Estimates for ideal, clean interfaces

Al4CO4 (010) (Cmc2_1) covered by MgO (100) (Fm-3m); ML-estimated r2SCAN+rVV10; interfacial work of separation: 0.68 J m-2
BN (100) (F-43m) covered by Pd4Se (001) (P-42_1c); ML-estimated r2SCAN+rVV10 (remark: this method failed a lab check: work of separation); interfacial work of separation: 3.8 J m-2
YNiSb (110) (F-43m) covered by TaGe2 (0001) (P6_222); ML-estimated r2SCAN+rVV10 (remark: this method failed a lab check: work of separation); interfacial work of separation: 2.45 J m-2
I41/amd CaCrO4(110) on Fddd Ag2SeO4(001); ML-estimated r2SCAN+rVV10; interfacial work of separation: 0.9 J m-2
PtSi (011) (MnP type) covered by In (101); ML-estimated r2SCAN+rVV10 (remark: this method has passed no lab check, and failed one on pairs that react); interfacial work of separation: 1.61 J m-2
NaCl (100) (Fm-3m) covered by Sr2Ru3O10 (10-1) (C2/m); ML-estimated r2SCAN+rVV10 (remark: this method failed a lab check: work of separation); interfacial work of separation: 0.42 J m-2
P63/mmc Ti2GaC(0001) on I4/mmm ZrH2(101); ML-estimated r2SCAN+rVV10; interfacial work of separation: 3.12 J m-2
RbDyO2 (10-11) (R-3m) covered by AlB2 (10-11) (P6/mmm); ML-estimated r2SCAN+rVV10 (remark: this method failed a lab check: work of separation); interfacial work of separation: 0.6 J m-2
Tl (0001) (P6_3/mmc) covered by CrO2 (101) (P4_2/mnm); ML-estimated r2SCAN+rVV10; interfacial work of separation: 1.12 J m-2
BaCu4S3 (021) (Cmcm) covered by Pb (100) (Fm-3m); ML-estimated r2SCAN+rVV10 (remark: this method failed a lab check: work of separation); interfacial work of separation: 0.75 J m-2
GaSe (0001) (P6_3/mmc) covered by ScSi (111) (Cmcm); ML-estimated r2SCAN+rVV10 (remark: this method failed a lab check: work of separation); interfacial work of separation: 0.44 J m-2
V6Si5 (010) (Ibam) covered by V2GaC (0001) (P6_3/mmc); ML-estimated r2SCAN+rVV10; interfacial work of separation: 5.15 J m-2
P63mc AlN(10-10) on Fm-3m KI(110); ML-estimated r2SCAN+rVV10; interfacial work of separation: 0.58 J m-2
CuBr (110) (F-43m) covered by LaSe (100) (Fm-3m); ML-estimated r2SCAN+rVV10 (remark: this method failed a lab check: work of separation); interfacial work of separation: 0.61 J m-2
YOF (01-12) (R-3m) covered by Sc5Ge3 (0001) (P6_3/mcm); ML-estimated r2SCAN+rVV10 (remark: this method failed a lab check: work of separation); interfacial work of separation: 1.45 J m-2
BN (0001) (P6_3/mmc) covered by Ho (10-10) (P6_3/mmc); ML-estimated r2SCAN+rVV10 (remark: this method failed a lab check: work of separation); interfacial work of separation: 0.44 J m-2
Pm-3m NdCd(110) on P63/mmc NiSb(10-11); ML-estimated r2SCAN+rVV10; interfacial work of separation: 2.61 J m-2
MgB7 (010) (Imma) covered by YbPd (110) (Pm-3m); ML-estimated r2SCAN+rVV10 (remark: this method failed a lab check: work of separation); interfacial work of separation: 2.87 J m-2
Fm-3m Li2Se(110) on Pnma LaScO3(100); ML-estimated r2SCAN+rVV10; interfacial work of separation: 1.32 J m-2
LuIr2 (110) (Fd-3m) covered by Bi3Se4 (0001) (R-3m); ML-estimated r2SCAN+rVV10; interfacial work of separation: 2.41 J m-2
I4/mmm SnF4(001) on I4/mmm Ba3In2O6(001); ML-estimated r2SCAN+rVV10; interfacial work of separation: 0.34 J m-2
Ag2O (110) (Pn-3m) covered by BaSnO3 (110) (Pm-3m); ML-estimated r2SCAN+rVV10; interfacial work of separation: 1.09 J m-2
Pm-3m Ti3InN(100) on I41/amd Mo2N(001); ML-estimated r2SCAN+rVV10; interfacial work of separation: 5.24 J m-2
IrO2 (110) (P4_2/mnm) covered by YIr2 (110) (Fd-3m); ML-estimated r2SCAN+rVV10; interfacial work of separation: 3.43 J m-2
PtCoO2 (01-12) (R-3m) covered by Ni3Sn4 (100) (C2/m); ML-estimated r2SCAN+rVV10; interfacial work of separation: 2.12 J m-2
AuSn (10-10) (P6_3/mmc) covered by HfC (100) (Fm-3m); ML-estimated r2SCAN+rVV10; interfacial work of separation: 1.15 J m-2
Cr (111) (Im-3m) covered by MoO2 (010) (P2_1/c); ML-estimated r2SCAN+rVV10; interfacial work of separation: 2.85 J m-2
BeO (10-10) (P6_3mc) covered by CoGa3 (111) (P4_2/mnm); ML-estimated r2SCAN+rVV10 (remark: this method failed a lab check: work of separation); interfacial work of separation: 0.73 J m-2
Nb3B4 (001) (Immm) covered by MgAu (110) (Pm-3m); ML-estimated r2SCAN+rVV10; interfacial work of separation: 2.87 J m-2
Pnma NiSi(111) on I4/m Ti5Te4(100); ML-estimated r2SCAN+rVV10; interfacial work of separation: 1.3 J m-2
WO3 (001) (P4/nmm) covered by YZn (100) (Pm-3m); ML-estimated r2SCAN+rVV10 (remark: this method failed a lab check: work of separation); interfacial work of separation: 3.15 J m-2
Fm-3m AcH2(110) on F-43m CdSe(100); ML-estimated r2SCAN+rVV10 (remark: this method failed a lab check: work of separation); interfacial work of separation: 1.45 J m-2